Properties predicted by machine learning for real and hypothetical materials (not first-principles results).

ML-r2SCAN+U run on VSn2RbF8 (space group P-1, triclinic) finished: hole effective mass mp* = 9.8 m₀
ML-LDA run on AlHfC (space group P4/nmm, tetragonal), (100) facet finished: surface formation energy = 2.14 J/m2
ML-r²SCAN run on Sr6BiScB6O18 (space group R-3, rhombohedral) finished: total (electronic + ionic) dielectric constant = 13.9
ML-r2SCAN+rVV10 run on Os(0001) on a Sn-terminated Zr2SnC(0001) (211 MAX type) substrate (remark: this method failed a lab check) finished: separation work = 3.53 J/m2
ML-HSE06 + SOC run on Al0.875Ga0.125P0.8125Sb0.1875/AlP0.9375As0.0625 on GaP(001) (remark: this method failed a lab check) finished: band offset CBM(AlAs0.0625P0.9375) − CBM(Al0.875Ga0.125P0.8125Sb0.1875) = -0.01 eV
ML-r2SCAN with hybrid band edges run on film of a-LaO1.09N0.27 on GaAs (remark: a learned potential made the glass; this method failed a lab check) finished: ΔEc (La1O1.09N0.27 relative to GaAs) = 1.13 eV
ML-r²SCAN run on NbRhBa2O6 (space group P6_3/mmc, hexagonal) finished: total (electronic + ionic) dielectric constant = 26.8
ML-r²SCAN run on NiNb (space group Pm-3m, cubic), (210) facet finished: surface formation energy = 2.29 J/m2
ML-r²SCAN run on Ru3CaC (space group Pm-3m, cubic) finished: predicted Eg = 0.00 eV
ML-HSE06 + SOC run on ZnTe0.125Se0.875/Ga0.5625In0.4375As on GaAs(001) (remark: this method failed a lab check) finished: band offset CBM(In0.4375Ga0.5625As) − CBM(ZnSe0.875Te0.125) = -0.50 eV
ML-r²SCAN run on CoFe2 (space group P2_1, monoclinic), (001) facet finished: surface formation energy = 2.63 J/m2
ML-r2SCAN+rVV10 run on 1L-MoSSe (S side down)/Ti(10-11) finished: Wad (unrelaxed) = 4.20 J/m2
ML-r²SCAN run on Pb3La2H (space group R-3m, rhombohedral), (01-15) facet finished: surface formation energy = 0.57 J/m2
ML-r²SCAN run on In3Sc2La4O3 (space group Immm, orthorhombic), (010) facet finished: surface formation energy = 0.81 J/m2
ML-r2SCAN and r2SCAN+rVV10 run on Zn2TeS (space group Pna21) finished: ε∞ = 6.64
ML-r2SCAN+rVV10 run on P-31m Ta2N(10-10) on P63mc AlN(0001)A (remark: this method failed a lab check) finished: ideal work of separation (W_sep) = 4.70 J/m2
ML-r2SCAN on a learned potential's paths run on LaRa2AsO6 (space group Fm-3m, cubic), vacancy-mediated O self-diffusion, ion charge: -2, path: the easiest finished: migration barrier Em = 0.70 eV
ML-r²SCAN run on ZnAuTi2 (space group P4/mmm, tetragonal) finished: formation energy = -0.36 eV atom⁻¹
ML-r²SCAN run on K6Si10O23 (space group Cm, monoclinic) finished: electron band mass = 0.54 m₀
ML-r2SCAN with HSE06 band edges run on KBi2CuS4 (space group Cmc21), B on Bi's site (remark: further charges may be stable) finished: (0/-) thermodynamic transition level above the valence band edge = 1.22 eV
ML-r2SCAN with HSE06 band edges run on Mo2C/Ge(111) Schottky junction (remark: this method failed a lab check) finished: ΦBn = 0.58 eV
ML-r²SCAN run on Hf2PdTe4 (space group P3m1, trigonal), paired Pd-on-Te and Te-on-Pd antisites, charge: 0 finished: antisite pair formation energy (nearby sites) = 2.65 eV
ML-r2SCAN+rVV10 run on amorphous Ge58Te23Se19 (remark: a learned potential made the glass) finished: ρ = 5.21 g/cm^3
ML-r2SCAN+rVV10 run on AsSbTe2 (space group P3m1, trigonal), neutral V_{Te}, Te-rich conditions finished: E_form = 1.14 eV